Surrogate-model predictions for real and hypothetical materials

| crystal | space group | system | functional | remark | result |
|---|---|---|---|---|---|
| a-C53Si22H25 (density 1.798 g/cm³) | - | - | ML-r²SCAN+rVV10 | a learned potential made the glass | modulus of elasticity in tension 95 GPa |
| K3YNp2S6 | C2/m | - | ML-r²SCAN+rVV10 | - | hole eff. mass 1.65 m_0 |
| Au(NO2)(NO3)4 (nitronium tetranitratoaurate) | #14 | - | ML-r²SCAN+rVV10 | - | hole eff. mass 14.6 m_0 |
| junction between KTaO3 and CaZr0.5Sn0.5O3 on KTaO3(001) | - | - | an ML model of a dielectric-dependent hybrid+SOC | this method failed a lab check | band offset CBM(CaZr0.5Sn0.5O3) − CBM(KTaO3) 2.48 eV |
| TiNi5V6 | #65 | - | ML-r2SCAN | - | formation enthalpy -0.17 eV/atom |
| Ruddlesden-Popper rubidium tetrachlorocadmate | - | Al replacing Cd | ML-r²SCAN+rVV10 with HSE06 band edges | further charges may be stable | E(0/-1) - E_VBM 4.20 eV |
| 1L-SnS2 supported on Al (111) | - | - | ML-r²SCAN+rVV10 | - | rigid work of separation 6.66 J m-2 |
| Ti2GaCd4Li5O12 | #5 | (101) surface plane | ML-r2SCAN | - | ionization energy 5.56 eV |